Estimated by a model fitted to DFT

Crystal  Symmetry  System  Theory  Remark  Result
α-Al2O3  -  Be on Al's site next to a vacancy of O  ML-estimated HSE06  shallow levels aren't counted  0/-1 charge-state transition energy above the VBM 5 eV
α-quartz SiO2  -  Te on O's site next to a vacancy of O  ML-predicted HSE06  shallow levels aren't counted  0/-1 thermodynamic level (from VBM) 7.16 eV
rhombohedral LaAlO3  R-3c  Mg_Al-Nb_Al pair  estimated HSE06  shallow levels aren't counted  0/-1 level relative to the VBM 4.57 eV
4H-SiC  -  Cl on C's site next to Ti on Si's site  estimated HSE06  shallow levels aren't counted  ε(+1/0) above the valence band maximum 2.64 eV
diamond cubic Si  Fd-3m  one Si atom in an interstitial position immediately neighbouring Pt occupying one Si site  ML-HSE06  shallow levels aren't counted  E(+1/0) − E_VBM 0.42 eV
cuprite Cu2O  -  complex of a Be atom at an interstitial site and interstitial Co  ML-predicted HSE06  shallow levels aren't counted  transition level above valence band (+2/+1) 0.57 eV
cubic Sc2O3  Ia-3  Be-on-Sc substitution paired with F at an interstitial site at nearest-neighbour distance  ML-predicted HSE06  shallow levels aren't counted  position of the 0/-2 level above the VBM 1.96 eV
2H-MoS2  P63/mmc  In at a site normally held by Mo adjacent to an empty Mo lattice site  estimated HSE06  shallow levels aren't counted  0/-1 charge-state transition energy above the VBM 0.05 eV
fluorite CaF2  -  Lu_Ca substitutional defect and the Li_Ca substitutional defect on neighbouring sites  surrogate HSE06  shallow levels aren't counted  transition level for +1/0 relative to the VBM 1.01 eV
hafnon, HfSiO4  -  Si at a site normally held by Hf in the first coordination shell of one F atom in place of a host O atom  surrogate HSE06  shallow levels aren't counted  ε(+1/0) referenced to the valence band edge 4.67 eV
cubic Y2O3  -  Be on the Y sublattice in the first coordination shell of the H_i defect  ML-HSE06  shallow levels aren't counted  0/-2 level relative to the VBM 4.08 eV
monoclinic ZrO2  -  Hf substituting for Zr and Te on the O sublattice side by side  ML-estimated HSE06  shallow levels aren't counted  thermodynamic -1/-2 level above the valence band 5.1 eV
wurtzite GaN  -  V_N-V_N pair  estimated HSE06  shallow levels aren't counted  +2/+1 ionization level above the VBM 2.4 eV
wurtzite AlN  -  As on Al's site next to Fe on Al's site  surrogate HSE06  shallow levels aren't counted  energy of the +1/0 transition above the valence band top 3.46 eV
wurtzite ZnO  -  Cr_i defect immediately neighbouring Be occupying one Zn site  ML-estimated HSE06  shallow levels aren't counted  ε(+3/+2) − E_V 0.59 eV
anatase TiO2  -  Cu_i-H_i pair  estimated HSE06  shallow levels aren't counted  position of the +3/+2 level above the VBM 1.91 eV